Surrogate-model predictions

ML-r2SCAN+rVV10 predicts that a cubic SnTe(110)/orthorhombic PrScO3(100) junction has a W_sep of 0.6 J m⁻². ML-r2SCAN+rVV10 gives Pnma NiGe(001) on Cmcm YSi(111) a W_sep of 2.2 J m⁻². ML-r2SCAN+rVV10 predicts that a wurtzite CuI(0001)B/rhombohedral RbDyS2(0001) junction has a W_sep of 0.3 J m⁻². ML-r2SCAN+rVV10 predicts that a trigonal Li2CeP2(0001)/rhombohedral ZnTiO3(10-14) junction has a W_sep of 0.8 J m⁻². ML-r2SCAN+rVV10 predicts that Sb(0001) on a C54-structured TiSi2(010) substrate (remark: this method has passed no lab check, and failed one on pairs that react) has a W_sep of 1 J m⁻². ML-r2SCAN+rVV10 predicts that a cubic ZrIr3(110)/face-centered cubic Pd(100) junction has a W_sep of 4.6 J m⁻². ML-r2SCAN+rVV10 gives a D0a Cu3Al(021)/rhombohedral RbLuSe2(10-11) junction (remark: this method failed a lab check: work of separation) a W_sep of 0.6 J m⁻². ML-r2SCAN+rVV10 gives a hexagonal Na3As(0001)/hexagonal perovskite Ba5Nb4O15(0001) junction a W_sep of 0.9 J m⁻². ML-r2SCAN+rVV10 gives a defect chalcopyrite ZnAl2Se4(100)/layered perovskite Ca3Ti2O7(100) junction a W_sep of 0.4 J m⁻². ML-r2SCAN+rVV10 gives an orthorhombic Ir2Si(010)/NaCl-type NaI(100) junction (remark: this method failed a lab check: work of separation) a W_sep of 0.6 J m⁻². ML-r2SCAN+rVV10 gives a cubic BaSnO3(100)/orthorhombic PbBi2S4(001) junction a W_sep of 1 J m⁻². ML-r2SCAN+rVV10 gives a tetragonal TiAl3(112)/hexagonal Cr2AlC(0001) junction a W_sep of 5 J m⁻².